Neural-network predictions (not first-principles results).

1. Y2Te2N2C [C2/m]: ML-r2SCAN meta-GGA E_form -1.25 eV atom⁻¹
2. Ga19Cu9Ge2Te18As10 [R32]: ML-r2SCAN+rVV10 E_form -0.29 eV atom⁻¹
3. Ca2RuPtN [P4/mmm]: ML-r2SCAN meta-GGA E_form -0.68 eV atom⁻¹
4. Tl2WCoS6 [Fm-3m]: ML-r2SCAN meta-GGA E_form -0.39 eV atom⁻¹